Surrogate-model predictions

According to estimated HSE06, the 1NN complex of a single H interstitial with the Cu-on-Hf substitution in baddeleyite-type HfO2 (remark: shallow levels aren't counted) has a position of the +1/0 level above the VBM of 0.59 eV.
According to ML-predicted HSE06, a complex of Ag substituting for Si and a C_O substitution in alpha-quartz SiO2 (space group P3221) (remark: shallow levels aren't counted) has a transition level above valence band (-1/-2) of 5.56 eV.
At the ML-HSE06 level, C on N's site next to In on Al's site in 2H-AlN (remark: shallow levels aren't counted) shows a ε(+1/0) above the valence band maximum of 0.67 eV.
According to ML-predicted HSE06, a nearest-neighbor pair of titanium in place of one germanium atom and silicon replacing a germanium atom in hexagonal GeO2 (remark: shallow levels aren't counted) has a thermodynamic +1/0 level above the valence band of 0.42 eV.